Estimated by a model fitted to DFT

Ce(001) on top of rutile-type SnO₂(101) by ML-r²SCAN+rVV10 (remark: this method failed a lab check: a work of adhesion's change between two substrates) → interfacial work of separation 6.24 J/m2
cubic LaSe(100)/cubic ThN(111) interface by ML-r²SCAN+rVV10 → interfacial work of separation 1.58 J/m2
P63/mmc WSe2(0001) on P-4m2 AlInP2(100) [zincblende (110)] by ML-r²SCAN+rVV10 → interfacial work of separation 0.29 J/m2
Fm-3m NaCl(110) on C2/m Al2O3(100) by ML-r²SCAN+rVV10 → interfacial work of separation 0.47 J/m2
cubic Ir(110)/tetragonal ZrO₂(001) interface by ML-r²SCAN+rVV10 (remark: this method failed a lab check: work of separation) → interfacial work of separation 1.84 J/m2
cubic NiAl(110)/cubic YPt₃(111) interface by ML-r²SCAN+rVV10 → interfacial work of separation 3.39 J/m2
rhombohedral Sr₃V₂O₈(0001)/rhombohedral AlF₃(0001) interface by ML-r²SCAN+rVV10 → interfacial work of separation 0.53 J/m2
P-6m2 LiPd(10-10) on Pm-3m YZn(100) by ML-r²SCAN+rVV10 → interfacial work of separation 3.57 J/m2
hexagonal MoP(0001)/tetragonal CuInS₂(101) interface by ML-r²SCAN+rVV10 (remark: this method failed a lab check: work of separation) → interfacial work of separation 3.25 J/m2
hexagonal YSi₂(112̄0)/orthorhombic Sr₃GeO(100) interface by ML-r²SCAN+rVV10 (remark: this method failed a lab check: work of separation) → interfacial work of separation 0.9 J/m2
orthorhombic NbB(010)/orthorhombic Nb₅B₆(010) interface by ML-r²SCAN+rVV10 → interfacial work of separation 7.41 J/m2
cubic PaAs(100)/monoclinic Sr₂Ru₃O₁₀(101̄) interface by ML-r²SCAN+rVV10 → interfacial work of separation 4.95 J/m2